Calculated results with some random noise added

formula, symmetry, case, functional, "E_bind ((C_i–O_i)[1-] from C_i[1-] + O_i[0], positive = bound) [eV]"
4H-SiC, P63mc, interstitial C next to interstitial O, approximate HSE, 2.09